Values estimated by a neural network for known or invented materials (not simulated directly).

When As2 Mg6 O25 V4 Zr3 (space group P-1, #2) is calculated with ML-r2SCAN+U, the modulus of rigidity is 50 GPa.
When Ca2 La1 Ni3 Pt6 (space group R-3m, #166) is calculated with ML-r²SCAN, the modulus of rigidity is 67 GPa.
When Al1 As1 Ge1 Se3 Zr3 (space group P-4m2, #115) is calculated with ML-r²SCAN, the modulus of rigidity is 67 GPa.
We ran ML-PBEsol on Nb1 P1 S1 (space group Immm, #71) and found that its modulus of rigidity is 89 GPa.
When Al3 Mo10 O3 (space group P-1, #2) is calculated with ML-r²SCAN, the modulus of rigidity is 108 GPa.
We ran ML-r²SCAN on Ba3Ge2 (space group R-3) and found that its modulus of rigidity is 13.1 GPa.
When At2 Ge1 La2 Sn2 (space group P-3m1, #164) is calculated with ML-r2SCAN+D4, the modulus of rigidity is 11.6 GPa.
When Hf2 Ir5 Mg2 Ru5 Sn2 (space group I4/mmm, #139) is calculated with ML-r²SCAN, the modulus of rigidity is 116 GPa.